Crystal; Space group; System; Theory; Remark; Result
Cu2HgSnTe3S; Cm; -; ML-HSE06+D3; -; formation enthalpy -0.21 eV/atom
MgSn6Ge7Se14; R3; -; ML-r²SCAN; -; ε_∞ 18.3
C2H7LaO8Se; P-1; -; ML-r2SCAN+rVV10; -; B_0 37.9 GPa
Mg2Au on BP(001); -; -; ML-r²SCAN; -; interfacial energy 0.90 J/m^2
nickel-germanium-tellurium-selenium glass (24 at.% Ni, 38 at.% Ge, 9 at.% Te and 29 at.% Se); -; -; ML-r²SCAN; a learned potential made the glass; total dielectric constant (electronic + ionic) 20.6
C14H9F3N3; P-1; neutral H vacancy defect, μ_H at the H-rich limit; ML-r²SCAN; -; defect formation energy 2.06 eV
Hf-Pd compound HfPd3; P63/mmc; (0001) face; ML-r²SCAN; -; E_surf 1.83 J/m^2
Ti6Bi2N; I4/mmm; -; ML-r²SCAN; -; G 39.4 GPa
gallium-antimony-tellurium-sulfur glass (31 at.% Ga, 22 at.% Sb, 24 at.% Te and 23 at.% S); -; -; ML-r2SCAN+D3; a learned potential made the glass; energy of formation per atom -0.32 eV/atom
yttrium(III) selenide; Fddd; Y-site Sr; ML-HSE; further charges may be stable; (−/0) level relative to the valence band maximum 0.09 eV
La2MgMnO6 (lanthanum magnesium manganese oxide); C2/m; -; ML-r2SCAN+U; -; B_0 166 GPa
bilayer Ca2CdO2I2; -; -; ML-r2SCAN+rVV10; this method failed a lab check; W_sep 0.258 J/m^2
SrSnO3/LaScO3 on Na0.5Ag0.5NbO3(001); -; -; an ML model of a dielectric-dependent hybrid + spin-orbit coupling; this method failed a lab check; VBO (SrSnO3 − LaScO3) -0.86 eV
Cs2RbCa2NpS6; Pm; -; ML-r2SCAN and r2SCAN+rVV10; -; static dielectric constant κ 10.5
AlIr4; C2/m; (11-2) surface; ML-r²SCAN; -; vacuum work function 5.20 eV
La-Pd compound LaPd; Cmcm; -; ML-r²SCAN; -; intraband plasma frequency 4.87 eV
vanadium dioxyfluoride; P4/n; -; ML-r2SCAN+rVV10; -; estimated electronic band gap 2.19 eV
Fe-Co-Ni compound FeCoNi; Pnma; (210) face; ML-r²SCAN; -; E_ads of CH3 (r2SCAN) 0.39 eV
amorphous B55Mg23Al17Y5 oxide; -; -; ML-r2SCAN+rVV10; a learned potential made the glass; ΔE_form -2.84 eV/atom
hafnium oxide; Pnma; H interstitial defect; ML-HSE; further charges may be stable; (0/+) level relative to the valence band maximum 4.24 eV
Ga(010) on a MoN(10−11) substrate; -; -; ML-r2SCAN+rVV10; this method failed a lab check; ideal work of separation 2.54 J/m^2
amorphous Ti59Sn35Zn6 oxide; -; -; ML-r2SCAN+rVV10; a learned potential made the glass; ΔE_form -2.70 eV/atom
amorphous Ga47Ti34Si19 oxide; -; -; ML-r2SCAN+rVV10; a learned potential made the glass; ΔE_form -2.65 eV/atom
ZrTiCu2P4 (zirconium titanium copper phosphide); F-43m; -; ML-r2SCAN, quasi-harmonic to first order; -; mean linear thermal expansion coefficient at 300 K from r2SCAN 8.2 ppm/K